Machine-learning estimates for real and hypothetical materials (not simulated directly):

crystal, space group, case, theory, remark, result
Mg3AsTe4, I-42m, -, ML-r2SCAN+rVV10, -, bulk modulus 35.0 GPa
monoclinic Hg2SbIn3S8, C2/m, (11-1) face, ML-r2SCAN, -, surface energy 0.26 J/m²
chromium (110)/calcium carbonate (10−14) (calcite structure) interface, -, -, ML-r2SCAN+rVV10 with HSE06 band edges, -, electron barrier 2.88 eV
tetragonal Fe15Pd44C, P4/m, -, ML-r2SCAN, -, plasma frequency 3.82 eV
ruthenium (11-20)–gallium selenide monolayer interface, -, -, ML-r2SCAN+rVV10, -, unrelaxed work of separation 1.56 J/m²
film of monoclinic HZO (001) [ferroelectric hafnia (100)] on CaMg2As2 (0001), -, -, ML-r2SCAN+rVV10 with HSE06 band edges, -, valence offset (film less substrate) -4.23 eV
Ir3VMn4, Amm2, -, ML-r2SCAN, -, shear modulus 91 GPa
orthorhombic CaYGaO4, Pnma, "(301) face, from the bulk band edges", ML-HSE06, -, ionization energy 7.35 eV
Al in W at 550 K, -, -, ML-r2SCAN, -, free energy of segregation to grain boundaries -0.56 eV
"β-Al1.25In0.5Ga0.25O3/β-(AlxIn1−x)2O3 (x = 0.75) interface, (−201) orientation, at the in-plane lattice constant of β-Al1.25Ga0.75O3", -, -, an ML model of a dielectric-dependent hybrid+SOC, this method failed a lab check, electron barrier from the first layer into the second 0.40 eV
tetragonal ScOCl, P4/nmm, temperature: 300 K, ML-r2SCAN, -, isotopically pure lattice thermal conductivity 6.6 W/(m K)
monoclinic Fe8Pt, C2/m, (100) face, ML-r2SCAN, -, surface energy 2.45 J/m²
"AlAs1−xPx (x = 0.25)/In0.25Ga0.75As0.75P0.25 interface, (110) orientation, at the in-plane lattice constant of Ge", -, -, ML-HSE06+SOC, this method failed a lab check, hole barrier from the first layer into the second -0.64 eV
amorphous Ge17Si65Se18, -, -, ML-r2SCAN with HSE06's shift, a learned potential made the glass; this method failed a lab check, predicted Tauc gap 1.19 eV
cubic Li2BaGa, F-43m, (110) face, ML-PBEsol, -, surface energy 0.51 J/m²
tetragonal Pt3AuZn4, P4/mmm, -, ML-r2SCAN, -, bulk modulus 181 GPa
film of lithium fluoride (100) on platinum tetrafluoride (100), -, -, ML-r2SCAN+rVV10 with HSE06 band edges, -, valence offset (film less substrate) -0.22 eV
"In0.4375Al0.5625As0.25P0.75/In0.375Al0.625As0.6875Sb0.3125 interface, (001) orientation, at the in-plane lattice constant of GaSb", -, -, ML-HSE06+SOC, this method failed a lab check, hole barrier from the first layer into the second -0.32 eV
Y2CoTcO6, P21/c, -, ML-r2SCAN+U, -, bulk modulus 182 GPa
W, Pm-3n, dilute Ta solute, ML-r2SCAN, -, heat of solution from its element -0.14 eV
trigonal Y10Mg9Ga12Ag6Ge8Au5, P3m1, -, ML-r2SCAN, -, predicted band gap 0.00 eV
CuInCr4S8, F-43m, at 300 K, ML-r2SCAN, -, isotopically pure lattice thermal conductivity 12.4 W/(m K)
monoclinic Lu15YO16Se8, Cm, "lutetium–yttrium anti-site defect pair, charge: 0", ML-r2SCAN, -, energy to exchange two nearby atoms -0.10 eV
"β-Al1.25In0.5Ga0.25O3/β-(AlxGa1−x)2O3 (x = 0.625) interface, (−201) orientation, at the in-plane lattice constant of β-Al0.25In0.25Ga1.5O3", -, -, an ML model of a dielectric-dependent hybrid+SOC, this method failed a lab check, hole barrier from the first layer into the second 0.30 eV
ruthenium aluminide (110)/PtCoO2 (11−20) (delafossite structure) interface, -, -, ML-r2SCAN+rVV10, this method failed a lab check, work of separation 3.10 J/m²
orthorhombic MgPdAl, Pnma, -, ML-PBEsol+SOC, -, phonon-limited resistivity at 300 K 11.6 μΩ cm
amorphous La67Si33 oxynitride with 12% N, -, -, ML-r2SCAN, a learned potential made the glass, formation energy -3.21 eV/atom
GaSbO4, Pnc2, -, ML-r2SCAN+rVV10, -, bulk modulus 213 GPa
Ni4IrZn5, P4/mmm, (211) surface, ML-r2SCAN, -, work function 4.55 eV
monoclinic CuPdCl6, C2/m, -, ML-r2SCAN+rVV10, without LO-TO splitting, highest zone-center phonon 356 cm⁻¹
glassy Al0.5Zr0.27Hf0.16Y0.07O0.75N0.64, -, -, ML-r2SCAN, a learned potential made the glass, static dielectric constant 17.7
film of SiGe (110) on KDyS2 (0001), -, -, ML-r2SCAN+rVV10 with HSE06 band edges, 4f levels left out, valence offset (film less substrate) 0.17 eV